At the ML-r2SCAN level, Sr4Ti2SnGeO12 (space group P-3, no. 147) shows a Tr(κ_L)/3 of the isotopically pure material at 300 K (BTE, r2SCAN functional) of 3.5 W/(m K).
At the ML-r2SCAN level, Cs2WSe4 (space group P2_1/m, no. 11) shows a Tr(κ_L)/3 of the isotopically pure material at 300 K (BTE, r2SCAN functional) of 0.35 W/(m K).
According to ML-r2SCAN+rVV10, Ba3Fe2SBr2F6 (space group Pc, no. 7) (at 300 K) has a lattice contribution to thermal conductivity in the isotopically pure limit of 1.39 W/(m K).
At the ML-r2SCAN level, Mg5Se4S (space group R3m, no. 160) shows a Tr(κ_L)/3 of the isotopically pure material at 300 K (BTE, r2SCAN functional) of 18.0 W/(m K).
According to ML-r2SCAN+rVV10, BaLi4Ti2Ag4S17 (space group Pc, no. 7) (at 300 K) has a lattice contribution to thermal conductivity in the isotopically pure limit of 0.63 W/(m K).
According to ML-r2SCAN, Sr2ZnPN (space group P2_1/m, no. 11) (at 300 K) has a lattice contribution to thermal conductivity in the isotopically pure limit of 4.4 W/(m K).
According to ML-r2SCAN, MgAl2S4 (space group R-3m) (at 300 K) has a lattice contribution to thermal conductivity in the isotopically pure limit of 18.1 W/(m K).
At the ML-r2SCAN level, NaRuTeO6 (space group P-31c) (at 300 K) shows a lattice contribution to thermal conductivity in the isotopically pure limit of 6.9 W/(m K).
At the ML-r2SCAN+rVV10 level, PtHf5Ti6S24 (space group P-31m, no. 162) (temperature: 300) shows a Tr(κ_L)/3 of the isotopically pure material at 300 K (BTE, r2SCAN functional) of 3.5 W/(m K).
According to ML-r2SCAN, C8H15N5O8 (space group P-1) (temperature: 300) has a Tr(κ_L)/3 of the isotopically pure material at 300 K (BTE, r2SCAN functional) of 1.46 W/(m K).
At the ML-r2SCAN+rVV10 level, LiIn8Ag7Se12S4 (space group P-1, no. 2) (at 300 K) shows a lattice contribution to thermal conductivity in the isotopically pure limit of 0.42 W/(m K).
At the ML-r2SCAN level, KSe3As3 (space group Pnma, no. 62) shows a Tr(κ_L)/3 of the isotopically pure material at 300 K (BTE, r2SCAN functional) of 0.61 W/(m K).
At the ML-r2SCAN level, Mg2ZnBN3 (space group P6_3/mmc, no. 194) (temperature: 300) shows a Tr(κ_L)/3 of the isotopically pure material at 300 K (BTE, r2SCAN functional) of 36 W/(m K).
At the ML-r2SCAN+rVV10 level, K2NaTiAs2 (space group Ibam) (at 300 K) shows a lattice contribution to thermal conductivity in the isotopically pure limit of 2.41 W/(m K).
At the ML-r2SCAN level, K4TeO5 (space group I4, no. 79) shows a Tr(κ_L)/3 of the isotopically pure material at 300 K (BTE, r2SCAN functional) of 1.52 W/(m K).
At the ML-r2SCAN+rVV10 level, Mg5Mn11Se4S12 (space group Aea2, no. 41) (at 300 K) shows a lattice contribution to thermal conductivity in the isotopically pure limit of 4.9 W/(m K).
At the ML-r2SCAN level, Li2MoO4 (space group C2/c) (at 300 K) shows a lattice contribution to thermal conductivity in the isotopically pure limit of 3.3 W/(m K).
At the ML-r2SCAN+rVV10 level, Cu3TaTe3S (space group R3m, no. 160) (at 300 K) shows a lattice contribution to thermal conductivity in the isotopically pure limit of 5.5 W/(m K).
At the ML-r2SCAN level, Rb6LuAlP2O11 (space group Pnma, no. 62) (temperature: 300) shows a Tr(κ_L)/3 of the isotopically pure material at 300 K (BTE, r2SCAN functional) of 0.63 W/(m K).
According to ML-r2SCAN+rVV10, Ga3AsSe3 (space group Cm) (at 300 K) has a lattice contribution to thermal conductivity in the isotopically pure limit of 8.3 W/(m K).
At the ML-r2SCAN+rVV10 level, Zn8Te7S (space group P-42m, no. 111) (at 300 K) shows a lattice contribution to thermal conductivity in the isotopically pure limit of 10.4 W/(m K).
According to ML-r2SCAN, MgAl6O4N4 (space group C2/c, no. 15) (temperature: 300) has a Tr(κ_L)/3 of the isotopically pure material at 300 K (BTE, r2SCAN functional) of 43 W/(m K).
According to ML-r2SCAN, Hf3BN5 (space group P2_1/c, no. 14) has a Tr(κ_L)/3 of the isotopically pure material at 300 K (BTE, r2SCAN functional) of 5.2 W/(m K).
At the ML-r2SCAN level, Cu2Sc2(B2O5)(BO3)2 (space group C2/c, no. 15) (at 300 K) shows a lattice contribution to thermal conductivity in the isotopically pure limit of 4.2 W/(m K).
At the ML-r2SCAN level, LaYH2O2 (space group I-4m2, no. 119) (temperature: 300) shows a Tr(κ_L)/3 of the isotopically pure material at 300 K (BTE, r2SCAN functional) of 15.4 W/(m K).
According to ML-r2SCAN, ScRh2F9 (space group Cmc2_1, no. 36) (at 300 K) has a lattice contribution to thermal conductivity in the isotopically pure limit of 5.0 W/(m K).
At the ML-r2SCAN+rVV10 level, Ca2P2Se6 (space group P2_1/c, no. 14) (at 300 K) shows a lattice contribution to thermal conductivity in the isotopically pure limit of 0.99 W/(m K).
At the ML-r2SCAN level, Na2MoO3(SO3) (space group P2_13, no. 198) (at 300 K) shows a lattice contribution to thermal conductivity in the isotopically pure limit of 1.02 W/(m K).
At the ML-r2SCAN+rVV10 level, KTbS2 (space group R-3m) (at 300 K) shows a lattice contribution to thermal conductivity in the isotopically pure limit of 5.2 W/(m K).
At the ML-r2SCAN+rVV10 level, Rb2NaInP2 (space group Ibam, no. 72) (temperature: 300) shows a Tr(κ_L)/3 of the isotopically pure material at 300 K (BTE, r2SCAN functional) of 1.81 W/(m K).
At the ML-r2SCAN+U level, nickel iodate (space group P6_322, no. 182) (at 300 K) shows a lattice contribution to thermal conductivity in the isotopically pure limit of 2.78 W/(m K).
According to ML-r2SCAN+rVV10, Si4Ge3Sb2As3 (space group Pbam) has a Tr(κ_L)/3 of the isotopically pure material at 300 K (BTE, r2SCAN functional) of 13.5 W/(m K).